Surrogate-model predictions

Compound  Symmetry  Case  Theory  Remark  Result
m-HfO2  -  N_{O}-Li_{Hf} complex  surrogate HSE06  shallow levels aren't counted  donor level (+1/0) above E_v 2.01 eV
alpha-quartz SiO2  P3221  O_{i}-Se_{O} complex  ML-estimated HSE06  shallow levels aren't counted  double donor level (+2/+1) above E_v 0.84 eV
aluminum nitride AlN  -  Cr_{i}-S_{N} complex  surrogate HSE06  shallow levels aren't counted  double donor level (+2/+1) above E_v 2.99 eV
zinc oxide ZnO  -  Nb_{Zn}-Cu_{Zn} complex  ML-HSE06  shallow levels aren't counted  double donor level (+2/+1) above E_v 1.94 eV
zinc selenide ZnSe  -  Fe_{i}-Vac_{Zn} complex  ML-HSE06  shallow levels aren't counted  acceptor level (0/−1) above E_v 1.25 eV
α-Al2O3  R-3c  W_{Al}-S_{O} complex  ML-estimated HSE06  shallow levels aren't counted  donor level (+1/0) above E_v 5.13 eV
Si2N2O  Cmc21  B on Si's site next to interstitial Be  surrogate HSE06  shallow levels aren't counted  transition level (+1/−1) above E_v 4.98 eV
Si  -  vanadium interstitial complexed with a Se substitutional  ML-predicted HSE06  shallow levels aren't counted  double donor level (+2/+1) above E_v 0.12 eV
β-Si3N4  P63/m  Ga on N's site next to Ti on Si's site  surrogate HSE06  shallow levels aren't counted  double donor level (+2/+1) above E_v 1.3 eV
wurtzite GaN  P63mc  As on N's site next to interstitial Cl  ML-estimated HSE06  shallow levels aren't counted  double donor level (+2/+1) above E_v 0.19 eV
cubic diamond (C)  -  H_{i}-Lu_{C} complex  ML-HSE06  shallow levels aren't counted  donor level (+1/0) above E_v 1.27 eV
4H-SiC  P63mc  B_{C}-Ag_{Si} complex  surrogate HSE06  shallow levels aren't counted  transition level (+2/0) above E_v 0.09 eV